Neural-network predictions for known or invented materials (not first-principles results)

Task: estimate the ML-r²SCAN result for YbFrCs2F6 (P21/c).
Answer: estimated band gap E_g 1.20 eV

Task: estimate the ML-r²SCAN result for ZrO2 with a largely disordered Hf3Be metal gate (remark: a learned potential made the glass).
Answer: unrelaxed W_ad 4.70 J/m2

Task: estimate the ML-r²SCAN result for the (001) surface of HoZr2Sn (I-4).
Answer: workfunction 3.63 eV

Task: estimate the ML-r²SCAN with hybrid band edges result for GaN with a Zr0.6Tm0.4O1.8 overlayer (remark: a learned potential made the glass; this method failed a lab check; 4f levels left out).
Answer: ΔE_c (Zr0.6Tm0.4O1.8 relative to GaN) 1.46 eV